Rough figures, taken from calculations and perturbed at random.

Applied to Zn on Ga's site next to a vacancy of N in wurtzite GaN (P63mc), approximate HSE06 hybrid DFT gives the metastable charge-state transition level (0/+1) referenced to the VBM as about 1.02 eV.
Applied to substitutional B on Si site 4 (3 Ti, 2 Ge and 2 Si neighbors) in the amorphous Ti0.50(Si,Ge)0.50 contact layer on Si0.5Ge0.5 (sample 4), approximate HSE06 + SOC gives the shift in the Schottky barrier for electrons as about -0.12 eV.
Q: What is the approximate r2SCAN+rVV10 with HSE06 band edges conduction band discontinuity ΔE_c (positive if higher in MoSe2) for P63/mmc MoSe2(0001) on I4/mcm BaTe2(100)? A: -0.88 eV.
If approximate HSE06 hybrid DFT is used for the B-Sc pair (B(Mg)–Sc(Mg)) in rock-salt magnesium oxide, the resulting charge-state transition level (0/+1) referenced to the VBM is 5.8 eV.
The value we adopt for the approximate HSE06 hybrid DFT binding energy for neutral defects (isolated defects minus complex) of the Ge-Hf pair (Ge(Ga)–Hf(Ga)) in β-gallium oxide is -0.3 eV.
The short answer is that the approximate r2SCAN+rVV10 with HSE06 band edges valence band discontinuity ΔE_v (positive if higher in HfS2) for a vertical Mo0.5W0.5Se2/HfS2 heterostructure of monolayers (remark: this method failed a lab check: barrier for holes) is -1.31 eV.
The value we adopt for the approximate HSE06 hybrid DFT binding energy for neutral defects (isolated defects minus complex) of the F-Hf pair (F(O)–Hf(Zr)) in monoclinic zirconia (P2_1/c) is 0.2 eV.
The table lists the approximate HSE06 hybrid DFT charge-state transition level (+3/+4) under the CBM for the S-vacancy pair (S(C)–Va(C)) in 4H-silicon carbide (remark: S_C–v_C(+4) may not be converged) as 2.6 eV.
